Estimates for ideal, clean interfaces

- Ba₂ZnN₂(110)/BaF₂(110) interface: ML-r2SCAN+rVV10 interface separation energy 0.51 J/m^2
- Ta₂N(10-10)/B(01-12) interface: ML-r2SCAN+rVV10 (remark: this method failed a lab check: work of separation) interface separation energy 4.73 J/m^2
- NiGe(111) covered by Ru(0001): ML-r2SCAN+rVV10 (remark: this method has passed no lab check, and failed one on pairs that react) work of interfacial separation per unit area 3.89 J/m^2
- Fm-3m HfC(100) on Pm-3m SrMg(111): ML-r2SCAN+rVV10 interface separation energy 1.61 J/m^2
- V₂GaC(0001)/BaMoO₃(110) interface: ML-r2SCAN+rVV10 interface separation energy 2.9 J/m^2
- YH₂(111)/NiSi₂(111) interface: ML-r2SCAN+rVV10 interface separation energy 2.68 J/m^2
- ScGe(001)/Pd₃B(001) interface: ML-r2SCAN+rVV10 interface separation energy 2.87 J/m^2
- NbB(111)/PbTi₃O₇(100) interface: ML-r2SCAN+rVV10 (remark: this method failed a lab check: work of separation) interface separation energy 1.67 J/m^2
- TlBiS₂(0001)/CoO(100) interface: ML-r2SCAN+rVV10 interface separation energy 0.41 J/m^2
- NdPt₂(100)/V₃Ge(100) interface: ML-r2SCAN+rVV10 interface separation energy 3.8 J/m^2
- VIr₃(111)/Rb₂S(111) interface: ML-r2SCAN+rVV10 (remark: this method failed a lab check: work of separation) interface separation energy 0.8 J/m^2
- LiAlSi(100)/BaSnO₃(110) interface: ML-r2SCAN+rVV10 interface separation energy 2.88 J/m^2
- Ta₂C(0001)/SrCl₂(111) interface: ML-r2SCAN+rVV10 (remark: this method failed a lab check: work of separation) interface separation energy 0.66 J/m^2
- B-ended MgB₂(10−14) covered by RuAl(110): ML-r2SCAN+rVV10 (remark: this method has passed no lab check, and failed one on pairs that react) work of interfacial separation per unit area 2.81 J/m^2
- Ga-ended Ti₂GaC(0001) covered by NiAl(110): ML-r2SCAN+rVV10 (remark: this method has passed no lab check, and failed one on pairs that react) work of interfacial separation per unit area 2.75 J/m^2
- P42/mnm CrO2(110) on I-42m Cu2CdSiTe4(001): ML-r2SCAN+rVV10 (remark: this method failed a lab check: work of separation) interface separation energy 0.95 J/m^2
- Bi(01-12)/ZnSb(010) interface: ML-r2SCAN+rVV10 (remark: this method failed a lab check: work of separation) interface separation energy 0.65 J/m^2
- cubic La(100)/LiGa(110) interface: ML-r2SCAN+rVV10 interface separation energy 1.71 J/m^2
- PdGe(011)/Pd₂Si(11-21) interface: ML-r2SCAN+rVV10 interface separation energy 2.26 J/m^2
- InTaO₄(−111) covered by Ni(001): ML-r2SCAN+rVV10 (remark: this method failed a lab check: a work of adhesion's change between two substrates) work of interfacial separation per unit area 1.82 J/m^2
- CoGe(100)/NaNO₃(10-11) interface: ML-r2SCAN+rVV10 (remark: this method failed a lab check: work of separation) interface separation energy 0.43 J/m^2
- PrMg₂(100)/Ca₂PI(10-14) interface: ML-r2SCAN+rVV10 (remark: this method failed a lab check: work of separation) interface separation energy 1.01 J/m^2
- TlInS₂(0001)/orthorhombic BaTiO₃(100) interface: ML-r2SCAN+rVV10 interface separation energy 0.31 J/m^2
- Pr(0001)/GaS(0001) interface: ML-r2SCAN+rVV10 (remark: this method failed a lab check: work of separation) interface separation energy 1.52 J/m^2